Crystal; Space group; System; Functional; Result
trigonal Mn2Ru3Sb; #164; (11-20)-oriented surface; ML-RPBE; ΔE_Cl (RPBE) -1.39 eV
Ti7ReSr8; Fm-3m; (100) surface; ML-r2SCAN meta-GGA; adsorption energy E_ads of F at the r2SCAN level -3.19 eV
rhombohedral MgAs2I2; #166; (10-14)-oriented surface; ML-RPBE; DFT-RPBE CH3 adsorption energy 1.16 eV
ReGe8MoIr6Au8; R3; (10-14) surface; ML-r2SCAN meta-GGA; adsorption energy E_ads of S at the r2SCAN level -1.48 eV
tetragonal MnFe5Si2; #123; (103)-oriented surface; ML-RPBE; ΔE_O (RPBE) -0.82 eV
tetragonal MnCoZn; #107; (112)-oriented surface; ML-r2SCAN meta-GGA; adsorption energy E_ads of S at the r2SCAN level -2.30 eV
orthorhombic SrCu4Au3O12; #65; (001)-oriented surface; an ML model of the study of adsorption in HSE06 (starting from r2SCAN+rVV10's structures); CO adsorption energy (HSE06) -0.97 eV
tetragonal RuIr4; #87; (121)-oriented surface; ML-RPBE; ΔE_O (RPBE) 0.65 eV
Ti5In11; I-4m2; (116) surface; ML-RPBE; ΔE_N (RPBE) -1.48 eV
orthorhombic ZrY; #63; (010)-oriented surface; an ML model of the study of adsorption in HSE06+D4 (starting from r2SCAN's structures); CO adsorption energy (HSE06+D4) -3.66 eV
tetragonal Rh2Cu2Zn; #139; (110)-oriented surface; ML-r2SCAN meta-GGA; adsorption energy E_ads of O at the r2SCAN level 0.40 eV
orthorhombic MgGeBi2; #44; (031)-oriented surface; ML-r2SCAN meta-GGA; r²SCAN adsorption energy of COOH -0.91 eV
cubic YSn4Ag; #216; (100)-oriented surface; an ML model of the study of adsorption in HSE06+D4 (starting from r2SCAN's structures); adsorption energy ΔE_S calculated with HSE06+D4 -1.23 eV
triclinic MgZn2Be2Te5; #1; (100)-oriented surface; an ML model of the study of adsorption in HSE06 (starting from r2SCAN+rVV10's structures); ΔE_H* (HSE06) 1.54 eV
monoclinic Na3Pb2PaTe6; #12; (001)-oriented surface; ML-RPBE; ΔE_H (RPBE) 0.81 eV
monoclinic CaNb2O6; #12; (20-1)-oriented surface; ML-RPBE; ΔE_H (RPBE) 1.04 eV